ML-r2SCAN gives amorphous W76Mo24 (remark: a learned potential made the glass) a mass density (ρ) of 16.2 g/cm³.